Estimates for ideal, clean interfaces

Calculations on a film of Sr(001) on Ta-terminated tungsten carbide-structured TaN(0001) with surrogate r2SCAN+rVV10 (remark: this method has passed no lab check, and failed one on pairs that react) yield a work of separation of 2.14 J/m².

With surrogate r2SCAN+rVV10, we obtain for the hexagonal NiSb(0001)/hexagonal V<sub>2</sub>AlC(0001) interface a work of separation of 4.38 J/m².

With surrogate r2SCAN+rVV10, we obtain for the cubic TiRu(110)/orthorhombic Mo<sub>2</sub>C(111) interface a work of separation of 4.32 J/m².

Calculations on the hexagonal Pm(0001)/orthorhombic NbB(010) interface with surrogate r2SCAN+rVV10 yield a work of separation of 3.32 J/m².

Calculations on I4/mmm NbPd3(001) on I41/a BaWO4(112) with surrogate r2SCAN+rVV10 (remark: this method failed a lab check: work of separation) yield a work of separation of 1.34 J/m².

Calculations on a film of Sb(0001) on BeO(10−10) with surrogate r2SCAN+rVV10 (remark: this method failed a lab check: a work of adhesion's change between two substrates) yield a work of separation of 0.28 J/m².

With surrogate r2SCAN+rVV10, we obtain for P6/mmm YbSi2(11-20) on F-43m BeTe(111)B (remark: this method failed a lab check: work of separation) a work of separation of 1.26 J/m².

With surrogate r2SCAN+rVV10, we obtain for the orthorhombic IrGe(101)/orthorhombic Ag<sub>2</sub>O<sub>3</sub>(110) interface (remark: this method failed a lab check: work of separation) a work of separation of 3.82 J/m².

With surrogate r2SCAN+rVV10, we obtain for the tetragonal ZnGa<sub>2</sub>Te<sub>4</sub>(100)/cubic SrF<sub>2</sub>(110) interface a work of separation of 0.18 J/m².

With surrogate r2SCAN+rVV10, we obtain for R-3m Pt2Te3(0001) on R-3m KPrO2(0001) (remark: this method failed a lab check: work of separation) a work of separation of 0.34 J/m².

With surrogate r2SCAN+rVV10, we obtain for Pm-3m SrHg(110) on Cmcm Y3Ge4(001) a work of separation of 1.53 J/m².

With surrogate r2SCAN+rVV10, we obtain for P63/mcm Mn5Ge3(10-10) on P42/nmc ZrO2(100) (remark: this method failed a lab check: work of separation) a work of separation of 1.41 J/m².

With surrogate r2SCAN+rVV10, we obtain for Cmcm VB(010) on Fm-3m KI(110) (remark: this method failed a lab check: work of separation) a work of separation of 0.61 J/m².

Calculations on the MAX-phase Zr<sub>2</sub>InN(0001)/scheelite-type SrZnF<sub>4</sub>(001) interface with surrogate r2SCAN+rVV10 (remark: this method failed a lab check: work of separation) yield a work of separation of 2.09 J/m².

Calculations on the orthorhombic Ir<sub>3</sub>Si<sub>4</sub>(100)/orthorhombic SrRuO<sub>3</sub>(010) interface with surrogate r2SCAN+rVV10 yield a work of separation of 3.6 J/m².

Calculations on the cubic ScAl<sub>3</sub>(111)/cubic AlAs(110) interface with surrogate r2SCAN+rVV10 (remark: this method failed a lab check: work of separation) yield a work of separation of 1.39 J/m².

Calculations on the rhombohedral PdCoO<sub>2</sub>(01-15)/cubic YSe(100) interface with surrogate r2SCAN+rVV10 yield a work of separation of 2.81 J/m².

Calculations on the orthorhombic VB(010)/orthorhombic Sr<sub>2</sub>In<sub>2</sub>O<sub>5</sub>(100) interface with surrogate r2SCAN+rVV10 (remark: this method failed a lab check: work of separation) yield a work of separation of 2.97 J/m².

With surrogate r2SCAN+rVV10, we obtain for the B2 YAg(100)/body-centered tetragonal In(110) interface a work of separation of 2.19 J/m².

Calculations on a film of Fe(110) on Na<sub>2</sub>O(111) with surrogate r2SCAN+rVV10 (remark: this method failed a lab check: a work of adhesion's change between two substrates) yield a work of separation of 0.58 J/m².

Calculations on the hexagonal MgB<sub>2</sub>(10-11)/delafossite PtCoO<sub>2</sub>(0001) interface with surrogate r2SCAN+rVV10 yield a work of separation of 5.19 J/m².

With surrogate r2SCAN+rVV10, we obtain for P21/m ZrTe3(001) on I41/a SrZnF4(001) (remark: this method failed a lab check: work of separation) a work of separation of 0.3 J/m².

Calculations on the cubic Cu<sub>3</sub>VS<sub>4</sub>(100)/tetragonal ZnGa<sub>2</sub>Se<sub>4</sub>(001) interface with surrogate r2SCAN+rVV10 yield a work of separation of 1.27 J/m².

With surrogate r2SCAN+rVV10, we obtain for Pm-3n Cr3Si(110) on Fm-3m NdSb(100) a work of separation of 2.71 J/m².